formula  space group  method  spin polarisation of current [%]
CoCu2MoO12Ta2  Pmn2_1  ML-r2SCAN+U  -87
Ag7Bi21Fe5Pd3  P2  ML-DFT-r2SCAN  28
Cu3Si3TiVZn  C2/m  ML-DFT-r2SCAN  -5
Bi2Cs2La3S7U3  P2  ML-r2SCAN+rVV10  10
MnSb2Sc6  P-62m  ML-DFT-r2SCAN  32
Co3Hf2Zn7  Pnc2  ML-DFT-r2SCAN  27
Na8SrY7Ir49  P21/c  ML-DFT-r2SCAN  9
Al3RuSc2  P6_3/mmc  ML-DFT-r2SCAN  6